ML-HSE06 with spin–orbit coupling predicts that In0.125Al0.875As0.3125P0.6875/Se on GaAs(001) (remark: this method failed a lab check) has a valence band discontinuity ΔE_v (positive if higher in In0.125Al0.875As0.3125P0.6875) of -0.22 eV. ML-HSE06 with spin–orbit coupling gives the interface of ZnTe with Ga0.5In0.5As grown on InP(001) (remark: this method failed a lab check) a valence band discontinuity ΔE_v (positive if higher in ZnTe) of 0.09 eV. ML-HSE06 with spin–orbit coupling gives the interface of InP0.0625As0.9375 with In0.4375Ga0.5625As0.75P0.25 grown on InP(001) (remark: this method failed a lab check) a valence band discontinuity ΔE_v (positive if higher in InAs0.9375P0.0625) of 0.14 eV. ML-HSE06 with spin–orbit coupling gives the interface of InP with AlSb0.4375As0.5625 grown on InAs(001) (remark: this method failed a lab check) a valence band discontinuity ΔE_v (positive if higher in InP) of -0.28 eV.